Estimates, from a fitted model

Columns: ML-estimated lattice parameter a [Å]; ML-estimated enthalpy of formation [eV atom⁻¹]; ML-estimated volume per atom [Å^3]; ML-estimated melting point [K]; ML-estimated compression modulus [GPa]
Sb4S3 (R-3m), 4.074, -0.21, 25.8, 870, 39.6
LaZn4Cu3Te12 (Im-3), 9.96, -0.45, 27.4, 1028, 45.6
Bi6WO12 (R-3), 9.98, -1.45, 15.36, 1233, 70
Cd$_{4}$As$_{2}$Cl$_{3}$ (Pa$\bar{3}$), 10.81, -0.74, 25.5, 901, 39.8
Sr$_{3}$Al$_{12}$Co$_{4}$ (P6$_{3}$/mmc), 8.64, -0.41, 17.62, 1337, 84
SbRuC$_{2}$O$_{2}$F$_{6}$ (P$\bar{4}$n2), 12.02, -1.67, 16.17, 475, 12.5
CsPdF$_{6}$ (R$\bar{3}$), 8.22, -1.78, 16.68, 571, 17.4
CaCu$_{2}$Sb$_{2}$ (I4/mmm), 4.376, -0.47, 21.4, 1192, 66
SrGa13 (Fm-3c), 9.64, -0.17, 19.46, 651, 61
Cd$_{0.42}$Mg$_{0.58}$O (Fm$\bar{3}$m), 3.857, -2.33, 10.84, 2132, 149
Mg$_{3}$SmCoO$_{6}$ (R$\bar{3}$c), 7.51, -2.81, 10.56, 2034, 153
K3Pr2I9 (P63/mmc), 8.98, -1.67, 42.9, 813, 13.1
AgMn2InSe4 (F-43m), 6.297, -0.64, 26.3, 1276, 47.1
Ga$_{3.89}$C$_{2.7}$N$_{0.3}$ (R$\bar{3}$m), 4.952, 0.12, 12.70, 1313, 129
SrAsRu (P4/nmm), 4.224, -0.74, 22.6, 1599, 60
Sc$_{4}$Bi$_{3}$ (R$\bar{3}$m), 9.44, -0.78, 24.8, 1822, 71
GdSi2N3 (P6/mmm), 6.98, -1.43, 12.58, 2111, 142
B$_{2}$AsBiO$_{7}$ (Fd$\bar{3}$m), 9.34, -1.97, 11.61, 1196, 87
Al$_{0.98}$V$_{0.02}$Cu$_{2.2}$O$_{2}$ (I4/mmm), 4.128, -1.65, 11.10, 1471, 140
TbSi2Pt2 (I4/mmm), 4.152, -1.08, 16.91, 1990, 168
SrFeAgF$_{6}$ (P$\bar{3}$1c), 5.806, -2.81, 14.83, 1034, 55
Rb$_{2}$VBr$_{6}$ (Fm$\bar{3}$m), 9.99, -1.48, 31.9, 806, 13.6
Li$_{2}$BaMg(VO$_{4}$)$_{2}$ (P$\bar{3}$), 5.334, -2.78, 12.49, 1432, 73
Cs$_{5}$Te$_{19}$ (I4/m), 9.78, -0.43, 40.6, 772, 14.2